Surrogate-model predictions

compound & space group & case & method & remark & charge-state transition level (0/−1) referenced to the VBM [eV] \\
\hline
hafnium(IV) oxide & No. 29 & aluminum incorporated on the hafnium sublattice paired with interstitial oxygen & ML-HSE & shallow levels aren't counted & 1.43 \\